{"formula": "orthorhombic Nb-Ni-Pd compound NbNiPd", "sg": "Pmmn", "xc": "ML-r2SCAN meta-GGA", "states at Fermi level [per eV per atom]": 0.62}
{"formula": "monoclinic Sr-Cr-Y-Ca compound SrCr(YCa4)2", "sg": "C2/m", "xc": "ML-r2SCAN+U", "log moment slope with log volume": 0.27}
{"formula": "hexagonal Sr-Rh-Ir compound SrRh2Ir3", "sg": "P6/mmm", "xc": "ML-r2SCAN meta-GGA", "interband ε2 (1 eV)": 57}
{"formula": "monoclinic cesium sodium gallium fluoride Cs2NaGa3F12", "sg": "Cm", "xc": "ML-r2SCAN with spin–orbit coupling", "valence spin splitting coefficient α [eV Å]": 0.0783}
{"formula": "orthorhombic Ta-Mg compound TaMg", "sg": "Cmcm", "xc": "ML-r2SCAN meta-GGA", "interband ε2 (2 eV)": 22.5}
{"formula": "cubic Mg4GeP4", "sg": "P-43n", "xc": "ML-HSE06 hybrid DFT", "predicted least direct gap [eV]": 1.67}
{"formula": "trigonal BaMgCd2Bi2Pd3", "sg": "P312", "xc": "ML-r2SCAN+rVV10", "absorption of a small sphere in water (400 to 700 nm) [μm²/μm³]": 19.1}
{"formula": "triclinic GaBF6", "sg": "P-1", "xc": "ML-r2SCAN meta-GGA", "refractive index": 1.415}
{"formula": "Zr6CoP2", "sg": "P-62m", "xc": "ML-r2SCAN meta-GGA", "bulk over shear modulus": 1.81}
{"formula": "Ca2CeCu2Se5", "sg": "C2/m", "xc": "ML-r2SCAN with spin–orbit coupling", "conduction spin splitting coefficient α [eV Å]": 0.0000}
{"formula": "triclinic C22H32N8O10PtS4", "sg": "P-1", "xc": "ML-r2SCAN+rVV10 shifted to the HSE06 gap", "onset of direct absorption at 1 per μm [eV]": 2.31}
{"formula": "orthorhombic Ge12H14CuN4O4", "sg": "Fdd2", "xc": "ML-r2SCAN+rVV10", "transverse sound speed [km/s]": 1.73}
{"formula": "cubic Dy2O3(110) with a rhombohedral KNdTe2(10-14) overlayer", "xc": "ML-r2SCAN+rVV10", "shortest distance across [Å]": 2.27}
{"formula": "Ba2Pd9Al", "sg": "Cmmm", "xc": "ML-r2SCAN meta-GGA", "daylight through a 10 nm film [%]": 24.4}
{"formula": "Ca4La3Y2Sc6Te15", "sg": "Amm2", "xc": "ML-r2SCAN+rVV10", "wavelength (dip in reflectance) [nm]": 619}
{"formula": "tetragonal Ce2O2IBr", "sg": "P4mm", "xc": "ML-r2SCAN+U", "elastic constant (C13) [GPa]": 22}